C₁₂H₂₄Cl₂CaN₆Se₇ (C2, no. 5) by ML-r²SCAN => electronic band gap at the r2SCAN level without SOC 2.31 eV
KAsBrF3 (P1) by ML-r²SCAN => electronic band gap at the r2SCAN level without SOC 4.66 eV
BaV₂O₆ (P2₁/c, no. 14) by ML-r²SCAN => electronic band gap at the r2SCAN level without SOC 2.36 eV
SrZnUO5 (C2/c) by ML-r²SCAN => electronic band gap at the r2SCAN level without SOC 2.09 eV
Hg3Pb3O4F4 (P-1) by ML-r²SCAN => electronic band gap at the r2SCAN level without SOC 2.06 eV
NaDyO2 (P-3m1) by ML-r²SCAN (remark: 4f levels left out) => electronic band gap at the r2SCAN level without SOC 4.78 eV
HCl (Cmcm, no. 63) by ML-r²SCAN => electronic band gap at the r2SCAN level without SOC 6.52 eV
Cs₂RbGdAs₂ (Ibam, no. 72) by ML-r²SCAN => electronic band gap at the r2SCAN level without SOC 1.17 eV
Sc3In5S12 (P21/m) by ML-r²SCAN => electronic band gap at the r2SCAN level without SOC 1.77 eV
Na₃NiRh₃S₈ (R-3m, no. 166) by ML-r²SCAN => electronic band gap at the r2SCAN level without SOC 0.52 eV
Lu₃O₄F (C2/c, no. 15) by ML-r²SCAN => electronic band gap at the r2SCAN level without SOC 4.66 eV
C4H4K2O4S (P21/c) by ML-r²SCAN => electronic band gap at the r2SCAN level without SOC 4.26 eV
SrTi₄O₉ (Fdd2, no. 43) by ML-r²SCAN => electronic band gap at the r2SCAN level without SOC 3.19 eV
Sr₃In₅Cu₆P₃O₂₁ (P-1, no. 2) by ML-r²SCAN => electronic band gap at the r2SCAN level without SOC 1.25 eV
KCaAs (P4/nmm, no. 129) by ML-r²SCAN => electronic band gap at the r2SCAN level without SOC 1.97 eV
C4H5O3F3 (C2) by ML-r²SCAN => electronic band gap at the r2SCAN level without SOC 5.87 eV